# Estimates from a network trained on simulations for possibly hypothetical materials (not first-principles results)

ML-HSE06 run on monoclinic KNa3P2Cl2O6 (space group C2/c, #15) finished: predicted E_gap = 6.54 eV
ML-HSE06 with spin-orbit coupling run on Nb4Se9I4 (space group Amm2) finished: predicted E_gap = 1.17 eV